Rb4KVWO4F8 (Cm) by ML-HSE06 hybrid DFT → estimated band gap 4.88 eV
magnesium sulfide/InAlAs (In fraction 0.875) heterojunction, strained to AlAs (001) by ML-HSE06+SOC (remark: this method failed a lab check) → electron barrier from the first layer into the second -0.99 eV